These calculated values have been blurred a little, so none is exact

alpha-quartz SiO2, complex of Ge substituting for Si and interstitial H by approximate HSE06 → charge transition level (+1/-1) below the conduction band minimum 3.23 eV
HfSiO4 (I41/amd), F on O's site next to interstitial H by approximate HSE06 (remark: the host may rearrange around F_O–H_i(-2)) → E_C − ε(0/-2) 1.11 eV
hexagonal GaN, extra, interstitial Ga atom by approximate HSE06 → charge transition level (+3/+2) below the conduction band minimum 1 eV
4H-SiC, Ti substituting for Si beside P replacing a C atom by approximate HSE06 (remark: at or just beyond a band edge in HSE06) → 0/-1 level below the conduction band minimum -0.04 eV
diamond cubic Si (Fd-3m), Pt atom occupying a Si site next to a H atom at an interstitial site by approximate HSE06 → transition level below conduction band (0/-1) 0.5 eV
wurtzite AlN, substitutional Ti on the Al sublattice beside Be substituting for Al by approximate HSE06 → depth of the 0/-1 level below the CBM 1.51 eV
α-quartz GeO2 (P3121), vacancy on the O sublattice paired with the V_Ge defect at nearest-neighbour distance by approximate HSE06 (remark: the host may rearrange around v_Ge–v_O(0); v_Ge–v_O(0) may not be converged; v_Ge–v_O can rearrange into a lower defect) → depth of the 0/-2 level below the CBM 1.68 eV
alpha-Al2O3 (R-3c), first-neighbour pair formed by the C-on-Al substitution and the Ti_Al substitutional defect by approximate HSE06 (remark: C_Al–Ti_Al(0) has rearranged away from the named sites) → distance of the +2/0 level below the conduction band 4.12 eV
HfO2 (Pca21), complex of N at an O site and Ta at a Hf site by approximate HSE06 → charge transition level (+2/+1) below the conduction band minimum 4.74 eV
cubic Y2O3 (Ia-3), Hf replacing an Y atom next to Si substituting for Y by approximate HSE06 → energy of the -1/-2 transition below the conduction band bottom -0.01 eV
zinc-blende ZnSe, vacancy of Zn next to interstitial H by approximate HSE06 (remark: the host may rearrange around v_Zn–H_i(+1)) → transition level below conduction band (+1/-1) 2.54 eV
bulk 2H-MoS2, C at a site normally held by S adjacent to Cl at a site normally held by S by approximate HSE06 → distance of the +1/0 level below the conduction band 0.94 eV
beta-Si3N4, P on Si's site next to a vacancy of N by approximate HSE06 (remark: P_Si–v_N can rearrange into a lower defect) → depth of the 0/-3 level below the CBM 1.33 eV
HfZrO4 (Pc), Si_Hf-W_Hf pair, an ordered alloy by approximate HSE06 → +2/+1 level below the conduction band minimum 2.25 eV
monoclinic ZrO2, Ta substituting for Zr and one N atom in place of a host O atom side by side by approximate HSE06 → +3/0 thermodynamic level below the CBM 4.16 eV